Learned estimates of DFT results for possibly hypothetical materials (not simulated directly):

Within ML-r2SCAN+U, CaLaMnTaO6 [Pc] is found to have a highest zone-centre LO frequency of 748 1/cm.
V2SiTe4 [P2/m, monoclinic] was studied in ML-r2SCAN+rVV10, where its B equals 31 GPa.
Within ML-DFT-r2SCAN, Y3Ni [Pnma] is found to have a maximum on-site magnetic moment of 0.067 μB.
SnCo4Hf [P6_3/mmc, hexagonal] was studied in ML-DFT-r2SCAN, where its isochoric specific heat capacity (298 K) equals 0.262 J/(g K).
Within ML-DFT-r2SCAN, ThHfSi2O8 [R3, rhombohedral] is found to have a polaron binding energy for electrons of 372 meV.
Within ML-HSE06 with spin–orbit coupling, the CdSe0.375S0.625/Hg0.375Mg0.625S0.625Se0.375 heterojunction, (001) orientation, at the in-plane lattice constant of ZnTe is found to have an estimated band gap of CdS0.625Se0.375 of 1.70 eV.
Within ML-DFT-r2SCAN, Ag2Pd5Mn [I4/mmm, tetragonal] is found to have a magnetization M of 0.584 μB/atom.
Within ML-DFT-r2SCAN, IrReY2BaH12 [R3m, rhombohedral] is found to have an average volume per atom of 10.9 Å³/atom.
NaCs2AsO4 [P2_1/m, monoclinic] was studied in ML-r2SCAN shifted to the HSE06 gap, where its double refraction at long wavelengths equals 0.0109.
Within ML-r2SCAN+rVV10, PbS(110) deposited on SrMg2Sb2(0001) is found to have a shortest distance across the interface of 2.47 Å.
Within ML-DFT-PBEsol, Ni2FeVB2 [P-42m, tetragonal] is found to have a maximum on-site magnetic moment of 1.26 μB.
Within ML-DFT-r2SCAN, ZnAu2Mg4 [R-3m, rhombohedral] is found to have an ε″ (interband, 2 eV) of 20.0.
AuAs2Te [R-3m] was studied in ML-r2SCAN+rVV10, where its ε″ (interband, 2 eV) equals 15.1.
Within ML-DFT-r2SCAN, Ba2CO4 [I4/mmm] is found to have a phonon free energy at 298 K of 37 meV per atom.
a RuSe2(100)/Ag2SiO3(011) heterostructure was studied in ML-r2SCAN+rVV10 with HSE06 band edges, where its CBM of RuSe2 relative to Ag2SiO3 equals -0.58 eV.
Within ML-r2SCAN+rVV10, Bi4Se2Te [R-3m, rhombohedral] is found to have an ε″ (interband, 1 eV) of 22.7.
WGaBa2RbF13 [P1, triclinic] was studied in ML-r2SCAN+U shifted to the HSE06 gap, where its direct optical absorption onset E_onset at 10 μm⁻¹ equals 6.80 eV.
SrGa2I8 [Pm] was studied in ML-r2SCAN with spin–orbit coupling, where its spin-splitting coefficient αCB equals 0.1754 eV Å.
Ca3Ru8B6 [Fmmm] was studied in ML-DFT-PBEsol, where its ρ_calc equals 7.23 g/cm^3.
YAgRbBr5 [C2/c, monoclinic] was studied in ML-r2SCAN+rVV10, where its splitting between the lowest and second-lowest conduction bands equals 0.38 eV.
Within ML-DFT-r2SCAN, Al4NiPtSc2 [Amm2, orthorhombic] is found to have an energy of formation including the spin-orbit interaction of -0.85 eV per atom.
Within ML-r2SCAN+rVV10, SrCaZnSb2 [Cmc21] is found to have a phonon free energy at 50 K of 21.7 meV per atom.
Within ML-DFT-r2SCAN, Tl2Nb2(C2O4)F6 [C2/c] is found to have a cohesive energy Ec including the spin-orbit interaction of 5.29 eV per atom.
W2Sn3Re3N2 [P-62m, hexagonal] was studied in ML-DFT-r2SCAN, where its elastic modulus c11 equals 347 GPa.
CuZr5N4 [Cmmm, orthorhombic] was studied in ML-DFT-r2SCAN, where its Debye velocity equals 4.48 km s⁻¹.
CoZr2Se [R3m, rhombohedral] was studied in ML-DFT-r2SCAN, where its unscreened Drude plasma energy equals 1.95 eV.
CeRbCsCl2F4 [P1, triclinic] was studied in ML-DFT-r2SCAN, where its r2SCAN band gap without spin-orbit coupling equals 2.29 eV.
Within ML-DFT-HSE06, HfCsGeS5 [P-1, triclinic] is found to have an estimated min. direct gap (incl. SOC) of 2.56 eV.
Within ML-r2SCAN and HSE06, NiLa4OTe6 [P6_3mc, hexagonal] is found to have an ionic part of the relative permittivity of 12.6.
Ni2CaS3 [P4_12_12, tetragonal] was studied in ML-DFT-r2SCAN, where its estimated fundamental gap including spin–orbit effects equals 0.61 eV.
Within ML-r2SCAN+U shifted to the HSE06 gap, TaTiNi2O6 [Immm, orthorhombic] is found to have a n(589 nm) of 2.40.
Within ML-DFT-HSE06, MnRbO4 [P-1, triclinic] is found to have an estimated Eg^dir of 3.37 eV.